Estimated by a model fitted to DFT

crystal, method, remark, work of separation [J/m²]
Cmme Pb2OClF(001) on F-43m GaAs(110), ML-r2SCAN+rVV10, -, 0.7
film of Be(0001) on PbWO4(101), ML-r2SCAN+rVV10, this method failed a lab check: a work of adhesion's change between two substrates, 0.62
film of AgMg(110) on LiF(001), ML-r2SCAN+rVV10, this method failed a lab check: a work of adhesion's change between two substrates, 0.48
Co2Al9(001) [P2_1/c]/CrO2(110) [P4_2/mnm] interface, ML-r2SCAN+rVV10, -, 3.05
CoSn2(110) [I4/mcm]/AlB2(0001) [P6/mmm] interface, ML-r2SCAN+rVV10, -, 2
ThN(100) [Fm-3m]/CaCO3(10-14) [R-3c] interface, ML-r2SCAN+rVV10, this method failed a lab check: work of separation, 1.02
TaS2(0001) [P6_3/mmc]/TiSe(10-10) [P6_3/mmc] interface, ML-r2SCAN+rVV10, -, 0.4
Ag(100) [Fm-3m]/NdGa2(10-12) [P6/mmm] interface, ML-r2SCAN+rVV10, -, 1.87
Fm-3m NdS(100) on P-6m2 MoP(0001), ML-r2SCAN+rVV10, -, 2.57
HfSi2(021) [Cmcm]/BaTe3(101) [P-42_1m] interface, ML-r2SCAN+rVV10, this method failed a lab check: work of separation, 0.94
Pb(111) [Fm-3m]/RbLaS2(10-14) [R-3m] interface, ML-r2SCAN+rVV10, this method failed a lab check: work of separation, 0.46
P63/mmc Ti2AlN(0001) on I4/mcm Ta2Ni(211), ML-r2SCAN+rVV10, -, 5.04
AgInO2(01-12) [R-3m]/GaP(110) [F-43m] interface, ML-r2SCAN+rVV10, -, 0.96
MgO2H2(0001) [P-3m1]/InTaO4(010) [P2/c] interface, ML-r2SCAN+rVV10, -, 0.61
Pnma Ir2Si(010) on P42/nmc ZrO2(001), ML-r2SCAN+rVV10, this method failed a lab check: work of separation, 1.39
Bi3Se4(0001) [R-3m]/PrMg(100) [Pm-3m] interface, ML-r2SCAN+rVV10, -, 2.73